Estimates, from a fitted model

La0.63Y1.37O3 has an ML-estimated static dielectric constant of 17.8.
Tb3CBr11 (room temperature) — ML-estimated static dielectric constant: 6.4
The reference value for the ML-estimated static permittivity of SbH5 (C2/c) is 7.1.
The material of interest, CeHSeO5, has an ML-estimated zero-frequency dielectric constant of 7.4.
IIRC the ML-estimated low-frequency dielectric constant of AgCO is around 10.9.
Lab notebook, p. 12: K2Cd3(SeO3)4, ML-estimated static dielectric constant = 12.5